ML estimates for possibly hypothetical materials (not simulated directly)

ML-r²SCAN predicts that Ga1 Sc3 [P6<sub>3</sub>/mmc, #194] has an imaginary part of the dielectric constant due to interband transitions at 0.5 eV of 34.9.